Surrogate-model predictions for real and hypothetical materials (not simulated directly).

## Fddd RuGa2(111) on P42/mnm MgF2(100), fit 2
ML-r²SCAN+rVV10 with HSE06 band edges results
valence band offset E$_v$(RuGa$_2$) − E$_v$(MgF$_2$): 7.00 eV

## LiC(101)/cubic cadmium sulfide (100) heterostructure
ML-r²SCAN+rVV10 with HSE06 band edges results
valence band offset E$_v$(LiC) − E$_v$(CdS): -1.30 eV

## Pna21 CdP2(100) on R3m BaTiO3(11-20)
ML-r²SCAN+rVV10 with HSE06 band edges results
valence band offset E$_v$(CdP$_2$) − E$_v$(BaTiO$_3$): 2.63 eV

## R-3c TeO3(01-12) on P-4m2 AlGaAs2(100) [zincblende (110)]
ML-r²SCAN+rVV10 with HSE06 band edges results
valence band offset E$_v$(TeO$_3$) − E$_v$(AlGaAs$_2$): -2.66 eV

## Pnma PrScO3(101) on P63/mmc MoSe2(0001)
ML-r²SCAN+rVV10 with HSE06 band edges results
remark: 4f levels left out
valence band offset E$_v$(PrScO$_3$) − E$_v$(MoSe$_2$): -0.78 eV

## C2/c CaAl4O7(110) on Fm-3m PbS(100)
ML-r²SCAN+rVV10 with HSE06 band edges results
valence band offset E$_v$(CaAl$_4$O$_7$) − E$_v$(PbS): -3.04 eV

## Pnma Ca2GeO4(101) on P63/mmc SrIn2P2(0001)
ML-r²SCAN+rVV10 with HSE06 band edges results
valence band offset E$_v$(Ca$_2$GeO$_4$) − E$_v$(SrIn$_2$P$_2$): -3.54 eV

## cadmium tin phosphide (101)/silicon(100) heterostructure, fit 3
ML-r²SCAN+rVV10 with HSE06 band edges results
valence band offset E$_v$(CdSnP$_2$) − E$_v$(Si): -0.08 eV

## rhombohedral copper aluminum oxide (01$\bar{1}$2)/CuBSe$_2$(110) heterostructure
ML-r²SCAN+rVV10 with HSE06 band edges results
valence band offset E$_v$(CuAlO$_2$) − E$_v$(CuBSe$_2$): -0.65 eV

## palladium diselenide (001)/LaOS(110) heterostructure, fit 2
ML-r²SCAN+rVV10 with HSE06 band edges results
valence band offset E$_v$(PdSe$_2$) − E$_v$(LaOS): -0.22 eV

## barium triselenide (100)/Ag$_2$BaSnS$_4$(100) heterostructure, fit 2
ML-r²SCAN+rVV10 with HSE06 band edges results
valence band offset E$_v$(BaSe$_3$) − E$_v$(Ag$_2$BaSnS$_4$): -0.92 eV

## Na$_3$OCl(100)/rubidium azide (112) heterostructure, fit 4
ML-r²SCAN+rVV10 with HSE06 band edges results
valence band offset E$_v$(Na$_3$OCl) − E$_v$(RbN$_3$): 0.78 eV

## I41/a CaMoO4(001) on F-43m ZnSe(111)A, fit 2
ML-r²SCAN+rVV10 with HSE06 band edges results
valence band offset E$_v$(CaMoO$_4$) − E$_v$(ZnSe): -3.53 eV

## sodium chloride (100)/trigonal silica(10$\bar{1}$0) heterostructure
ML-r²SCAN+rVV10 with HSE06 band edges results
valence band offset E$_v$(NaCl) − E$_v$(SiO$_2$): 0.92 eV

## molybdenum trioxide (100)/barium zirconate (100) heterostructure
ML-r²SCAN+rVV10 with HSE06 band edges results
valence band offset E$_v$(MoO$_3$) − E$_v$(BaZrO$_3$): -1.98 eV

## Pbcn CaB2O4(101) on F-43m ZnSe(110)
ML-r²SCAN+rVV10 with HSE06 band edges results
valence band offset E$_v$(CaB$_2$O$_4$) − E$_v$(ZnSe): -2.83 eV

## Immm LiC(011) on Fm-3m PbS(100)
ML-r²SCAN+rVV10 with HSE06 band edges results
valence band offset E$_v$(LiC) − E$_v$(PbS): -2.55 eV

## Fm-3m ThO2(111) on P63/mmc GaS(0001), fit 2
ML-r²SCAN+rVV10 with HSE06 band edges results
valence band offset E$_v$(ThO$_2$) − E$_v$(GaS): -0.61 eV

## zinc cyanamide (110)/barium oxide (100) heterostructure
ML-r²SCAN+rVV10 with HSE06 band edges results
valence band offset E$_v$(ZnCN$_2$) − E$_v$(BaO): -2.21 eV

## bismuth indate (100)/hexagonal molybdenum disulfide (0001) heterostructure
ML-r²SCAN+rVV10 with HSE06 band edges results
valence band offset E$_v$(BiInO$_3$) − E$_v$(MoS$_2$): -1.16 eV

## strontium stannate (001)/monoclinic gallium oxide (100) heterostructure
ML-r²SCAN+rVV10 with HSE06 band edges results
valence band offset E$_v$(SrSnO$_3$) − E$_v$(Ga$_2$O$_3$): -0.12 eV

## cuprous oxide (111)/potassium aurate (011) heterostructure
ML-r²SCAN+rVV10 with HSE06 band edges results
valence band offset E$_v$(Cu$_2$O) − E$_v$(KAuO$_2$): 1.34 eV

## tellurium(10$\bar{1}$0)/beryllium silicon nitride (010) heterostructure, fit 2
ML-r²SCAN+rVV10 with HSE06 band edges results
valence band offset E$_v$(Te) − E$_v$(BeSiN$_2$): 2.56 eV

## C2/c BiVO4(010) on I41/a CaZnF4(001), fit 2
ML-r²SCAN+rVV10 with HSE06 band edges results
valence band offset E$_v$(BiVO$_4$) − E$_v$(CaZnF$_4$): 2.43 eV

## Ca$_4$Sb$_2$O(001)/potassium lutetium sulfide (0001) heterostructure
ML-r²SCAN+rVV10 with HSE06 band edges results
valence band offset E$_v$(Ca$_4$Sb$_2$O) − E$_v$(KLuS$_2$): -0.81 eV

## tungsten disulfide (0001)/magnesium scandium sulfide (110) heterostructure, fit 2
ML-r²SCAN+rVV10 with HSE06 band edges results
valence band offset E$_v$(WS$_2$) − E$_v$(MgSc$_2$S$_4$): 1.13 eV

## F-43m ZnTe(110) on C2/m BiSe2(10-1)
ML-r²SCAN+rVV10 with HSE06 band edges results
valence band offset E$_v$(ZnTe) − E$_v$(BiSe$_2$): 0.31 eV

## P21/m HfSe3(10-1) on Fddd BaAu2P4(011)
ML-r²SCAN+rVV10 with HSE06 band edges results
valence band offset E$_v$(HfSe$_3$) − E$_v$(BaAu$_2$P$_4$): -0.04 eV

## BaAu$_2$P$_4$(001)/Sr$_2$GeSe$_4$(100) heterostructure
ML-r²SCAN+rVV10 with HSE06 band edges results
valence band offset E$_v$(BaAu$_2$P$_4$) − E$_v$(Sr$_2$GeSe$_4$): 1.39 eV

## Fm-3m RbCl(100) on I4/mmm Na2HgO2(001)
ML-r²SCAN+rVV10 with HSE06 band edges results
valence band offset E$_v$(RbCl) − E$_v$(Na$_2$HgO$_2$): -2.30 eV

## P42/mnm MgF2(110) on I-42d CdGeAs2(101), fit 2
ML-r²SCAN+rVV10 with HSE06 band edges results
valence band offset E$_v$(MgF$_2$) − E$_v$(CdGeAs$_2$): -6.45 eV

## P-3m1 BaMg2As2(0001) on P2/c InNbO4(010)
ML-r²SCAN+rVV10 with HSE06 band edges results
valence band offset E$_v$(BaMg$_2$As$_2$) − E$_v$(InNbO$_4$): 3.29 eV